Calculated results with some random noise added

4H-SiC (P63mc), first-neighbour pair formed by substitutional B on the C site and the F_C substitutional defect by approximate HSE06 => binding energy (positive if they attract) (B_C(-1) + F_C(+3) → B_C–F_C(+2)) 1.84 eV
β-Si3N4 (P63/m), C on Si's site next to Ti on Si's site by approximate HSE06 => complex binding energy, C_Si(-1) + Ti_Si(-1) → C_Si–Ti_Si(-2) 0.51 eV
monoclinic ZrO2, Sc_Zr substitutional defect and Ga substituting for Zr side by side by approximate HSE06 => binding energy (positive if they attract) (Ga_Zr(-1) + Sc_Zr(-1) → Ga_Zr–Sc_Zr(-2)) -0.03 eV
monoclinic HfO2 (P21/c), complex of a Ba atom occupying a Hf site and a Sn_Hf substitution by approximate HSE06 (remark: the host may rearrange around Ba_Hf–Sn_Hf(0); the host may rearrange around Ba_Hf(0)) => E_B (neutral) 0.61 eV
zinc-blende GaAs (F-43m), nearest-neighbor pair of a Sn_Ga substitution and substitutional S on the As sublattice by approximate HSE06 => binding energy evaluated at the valence band's top -0.15 eV
wurtzite GaN, complex of Li substituting for Ga and Zn at a Ga site by approximate HSE06 (remark: the host may rearrange around Li_Ga–Zn_Ga(0)) => binding energy (positive if they attract) (between neutral defects) 1.29 eV
alpha-Al2O3, La on Al's site next to interstitial O by approximate HSE06 => association energy for La_Al(0) + O_i(-2) → La_Al–O_i(-2) 0.88 eV
HfZrO4 (Pc), complex of an Al_Hf substitution and aluminum replacing a hafnium atom, an ordered alloy by approximate HSE06 (remark: the host may rearrange around Al_Hf–Al_Hf(0); the host may rearrange around Al_Hf(+1)) => binding energy for E_F pinned at the host's own trapped hole's level 1.19 eV